YMn₅Al₇ (Cm, No. 8)
functional: ML-r²SCAN
Young's modulus (Y): 165 GPa

Y$_6$PtZn$_5$ (Immm, No. 71)
functional: ML-r²SCAN
absorptive part of the interband relative permittivity at 0.75 eV: 32.3

Ca$_5$Mo$_2$P$_7$ (P-1, No. 2)
functional: ML-r²SCAN shifted to the HSE06 gap
optical anisotropy Δn in the long-wavelength limit: 0.43

C$_6$H$_7$NO (Pc, No. 7)
functional: ML-r²SCAN+rVV10
pressure derivative of the band gap: -111 meV/GPa

potassium hydrogen phosphoramidate (P6$_3$, No. 173), nitrogen antisite on the oxygen site (N$_{\mathrm{O}}$)
functional: ML-DD-RSH-CAM
remark: further charges may be stable
E$_{CBM}$ - E(−/0): 5.30 eV

YScPd$_4$Al$_2$ (P-6m2, No. 187)
functional: ML-r²SCAN
Poisson's coefficient ν: 0.352

CaV$_2$Fe$_2$HO$_9$ (Pbam, No. 55)
functional: ML-r²SCAN+U
energy difference from the first conduction band to the next with the same spin: 0.00 eV

InGeSe (I4/mmm, No. 139)
functional: ML-r²SCAN+rVV10
absorptive part of the interband relative permittivity at 3 eV: 16.8